# A fitted model's guesses for known or invented materials (not first-principles results)

a-Si0.76Ta0.19Mg0.05O1.044N0.667 | an ML model of a learned potential | mass per unit volume 3.82 g/cm^3